* Hf7GeAu4S2O28 (P-1): ML-r2SCAN energy of formation -2.3 eV per atom
* Sr2GeO4 (I4/mmm), Sr migration by the vacancy mechanism, charge: 2, path: the easiest: ML-r²SCAN on a learned potential's paths migration barrier 1.9 eV
* neodymium indate (P6_3/mmc): ML-r²SCAN, averaged at 300 K, over all directions mean hole mass 2.0 mₑ
* Na2SrPuF8 (I-4m2): ML-r2SCAN shear modulus 26 GPa
* TiGe4Pt3Se12 (I-4), (101) surface, from the bulk band edges: ML-HSE06 ionization potential 5.8 eV
* Sr3Tc gate electrode on a-ZrO2: ML-r2SCAN (remark: a learned potential made the glass) unrelaxed work of separation 3.0 J/m²
* a-Ga0.18Ge0.31Si0.4Se0.11: ML-r²SCAN+rVV10 (remark: a learned potential made the glass) formation energy 0.0 eV/atom
* junction between InGaAs (In content 43.75%) and InAlP (In content 56.25%), (110) orientation, at the in-plane lattice constant of GaAs: ML-HSE06 + SOC (remark: this method failed a lab check) electron barrier from the first layer into the second 0.4 eV
* Hg7Sc24CoTe32 (P-42m): ML-r²SCAN+rVV10 energy of formation -1.2 eV per atom
* NaNbF6 (R-3): ML-r2SCAN electronic permittivity 2.0
* Cs2VW3O12 (R-3m): ML-r²SCAN+U (remark: without LO-TO splitting) top optical phonon 946 cm⁻¹
* junction between YScO3 and AgNbO3, (001) orientation, at the in-plane lattice constant of SrTiO3: an ML model of a dielectric-dependent hybrid + SOC (remark: this method failed a lab check) electron barrier from the first layer into the second -3.7 eV
* YNi3Fe9 (R32), neutral Y vacancy (VY), Y-rich: ML-r2SCAN defect formation energy 4.1 eV
* Li3Ir2Al4 (P-3m1): ML-r2SCAN shear modulus 62 GPa
* Co2Si on top of AlGaN2 (0001): ML-r2SCAN interface energy 2.2 J/m²
* FeB7As8O32 (I-4), (B_As + As_B) defect complex, charge: 0: ML-r²SCAN+U energy to exchange two nearby atoms 1.8 eV
* a-Sb0.42P0.22Te0.06S0.3: ML-r²SCAN with HSE06's shift (remark: a learned potential made the glass; this method failed a lab check) predicted Tauc gap 0.7 eV
* Ti-terminated orthorhombic perovskite-type CaTiO3 (010)–Mo (110) interface: ML-r²SCAN+rVV10 with HSE06 band edges electron barrier 0.3 eV
* junction between β-(Al0.625Ga0.375)2O3 and β-Al1.25In0.25Ga0.5O3, (010) orientation, at the in-plane lattice constant of β-Al1.25Ga0.75O3: an ML model of a dielectric-dependent hybrid + SOC (remark: this method failed a lab check) hole barrier from the first layer into the second 0.1 eV
* amorphous SiO2/HfO2 with an oxide layer of 50% V and 50% P: ML-r2SCAN (remark: a learned potential made the glass; this method failed a lab check; the HfO2 is largely crystalline) threshold shift -0.37 V
* a-Ge0.44As0.2Sb0.06N0.3: ML-r²SCAN+rVV10 (remark: a learned potential made the glass) density 5.0 g/cm³
* silver fluorosulfate (P2_1), temperature: 300 K: ML-r2SCAN isotopically pure lattice thermal conductivity 0.6 W/(m K)
* Sc4SnTeSe6 (P213): ML-r2SCAN bulk modulus 53 GPa
* ScV2Si2 (I4/mmm): ML-r2SCAN resistivity at 300 K 20 μΩ cm